Predictions of a model fitted to DFT for real and hypothetical materials (not simulated directly)

compound  functional  remark  result
InAs1−xPx (x = 0.875)/GaAs0.75P0.125Sb0.125 heterojunction, pseudomorphic on In0.0625Ga0.9375As(001)  ML-HSE06 with spin–orbit coupling  this method failed a lab check  conduction band offset Ec(GaAs0.75P0.125Sb0.125) − Ec(InAs0.125P0.875) 0.21 eV
In0.4375Al0.5625As0.25Sb0.75/InAs1−xSbx (x = 0.125) heterojunction, pseudomorphic on InAs0.5625Sb0.4375(001)  ML-HSE06 with spin–orbit coupling  this method failed a lab check  conduction band offset Ec(InAs0.875Sb0.125) − Ec(In0.4375Al0.5625As0.25Sb0.75) -1.07 eV
In0.125Al0.125Ga0.75As/Al0.625Ga0.375As0.4375Sb0.5625 heterojunction, pseudomorphic on GaAs(110)  ML-HSE06 with spin–orbit coupling  this method failed a lab check  conduction band offset Ec(Al0.625Ga0.375As0.4375Sb0.5625) − Ec(In0.125Al0.125Ga0.75As) 0.03 eV
In0.25Al0.75As0.25Sb0.75/In0.375Ga0.625As0.8125Sb0.1875 heterojunction, pseudomorphic on GaSb(001)  ML-HSE06 with spin–orbit coupling  this method failed a lab check  conduction band offset Ec(In0.375Ga0.625As0.8125Sb0.1875) − Ec(In0.25Al0.75As0.25Sb0.75) -1.21 eV
Al0.8125Ga0.1875P/GaP on GaAs(001)  ML-HSE06 with spin–orbit coupling  this method failed a lab check  conduction band offset Ec(GaP) − Ec(Al0.8125Ga0.1875P) 0.24 eV
In0.625Al0.1875Ga0.1875As/In0.875Al0.125As0.0625P0.9375 on InAs(001)  ML-HSE06 with spin–orbit coupling  this method failed a lab check  conduction band offset Ec(In0.875Al0.125As0.0625P0.9375) − Ec(In0.625Al0.1875Ga0.1875As) 0.34 eV
InxGa1−xAs (x = 0.75)/In0.125Al0.75Ga0.125As0.875P0.125 heterojunction, pseudomorphic on InAs(001)  ML-HSE06 with spin–orbit coupling  this method failed a lab check  conduction band offset Ec(In0.125Al0.75Ga0.125As0.875P0.125) − Ec(In0.75Ga0.25As) 0.84 eV
MgSe0.9375Te0.0625/In0.25Al0.75As on InAs(001)  ML-HSE06 with spin–orbit coupling  this method failed a lab check  conduction band offset Ec(In0.25Al0.75As) − Ec(MgSe0.9375Te0.0625) -0.26 eV